Please note that all values here are machine-learned estimates of the indicated method's results, not actual calculations or measurements. Some random noise has been added.

Going by ML-r2SCAN meta-GGA, the interface segregation energy (lowest-energy interface site minus semiconductor bulk site) for the S-on-Si substitution at the interface between Ca₅Ge₃ and Si(110) (remark: an idealized interface) should be -3.0 eV.
For C at an interstitial site where Al (fcc) meets Ge(111) (remark: an idealized interface), the interface segregation energy (referenced to the dopant inside the semiconductor, negative if the best interface site attracts it) expected from ML-r2SCAN meta-GGA is -3.00 eV.
For a system consisting of the Ir (fcc)/Ge(100) interface with P at a site normally held by Ge (remark: an idealized interface), the ML-r2SCAN meta-GGA segregation energy (energy change on moving the dopant from inside the semiconductor to its most stable interface site) is about -1.0 eV.
If ML-r2SCAN meta-GGA is used for an interstitial Mn atom at the interface of Si(110) with an overlayer of HfRh₃ (remark: an idealized interface), the resulting dopant segregation energy is -3.14 eV.
Result for an interface between CuGa₂ (relaxed from COD 1524302) and SiGe(100) containing Pd at an interstitial site (remark: an idealized interface), ML-r2SCAN meta-GGA level, dopant segregation energy (best interface site relative to the semiconductor interior, negative if the interface is preferred): -2.1 eV.
Method: ML-r2SCAN meta-GGA; property: dopant segregation energy (positive if the dopant prefers the semiconductor interior to every interface site); structure: the Hf₂Si/Ge(100) interface with the W_i defect (remark: an idealized interface); value: -3.0 eV.
The segregation energy per atom (most stable interface position minus a position inside the semiconductor) for substitutional Ga on the Si site at an interface site in the amorphous Sc₀.₉Hf₀.₁O₁.₅₅/Si(100) stack (remark: an idealized interface; a learned potential made the glass), according to ML-r2SCAN meta-GGA, is 0.26 eV.
